Machine-learning estimates, not calculations

crystal, functional, remark, result
copper germanium sulfide (010) with a cubic cadmium selenide (110) overlayer, estimated r2SCAN+rVV10, -, work of separation (WoS) 0.39 J/m²
tantalum disilicide (0001) with a strontium(0001) overlayer, estimated r2SCAN+rVV10, -, work of separation (WoS) 2.02 J/m²
Gd2BiO2(103) with a tantalum nitride (11-20) [P-62m] overlayer, estimated r2SCAN+rVV10, -, work of separation (WoS) 1.64 J/m²
I-42m Ag2ZnSnS4(001) on Cmc21 HfGeTe4(010), estimated r2SCAN+rVV10, -, work of separation (WoS) 0.44 J/m²
indium(110) with a TiRu(100) overlayer, estimated r2SCAN+rVV10, -, work of separation (WoS) 3.53 J/m²
P42/mnm RuO2(110) on F-43m ThNiSn(110), estimated r2SCAN+rVV10, this method failed a lab check: work of separation, work of separation (WoS) 3.55 J/m²
CaNb2O4(010) with an indium fluoride (0001) overlayer, estimated r2SCAN+rVV10, -, work of separation (WoS) 1.93 J/m²
dicalcium silicide (001) with a copper(110) overlayer, estimated r2SCAN+rVV10, this method failed a lab check: work of separation, work of separation (WoS) 1.94 J/m²
trimolybdenum silicide (110) with a LiPb(10-11) overlayer, estimated r2SCAN+rVV10, -, work of separation (WoS) 2.61 J/m²
CoAl(110) on YAlO3(100) (orthorhombic perovskite structure), estimated r2SCAN+rVV10, this method failed a lab check: a work of adhesion's change between two substrates, interfacial cleavage energy 1.5 J/m²
nickel fluoride (100) with a zirconium carbide (100) overlayer, estimated r2SCAN+rVV10, this method failed a lab check: work of separation, work of separation (WoS) 0.94 J/m²
sodium oxide (110) with a niobium(110) overlayer, estimated r2SCAN+rVV10, this method failed a lab check: work of separation, work of separation (WoS) 1.77 J/m²